Machine-learning estimates, not calculations

Compound; Functional; Remark; Work of separation [J/m²]
I41/amd YVO4(100) on Pnma Sn2S3(001); ML-predicted r²SCAN+rVV10; -; 0.32
β-Ta2N(0001) deposited on cubic SrTiO3(100); ML-predicted r²SCAN+rVV10; this method failed a lab check: work of separation; 3.45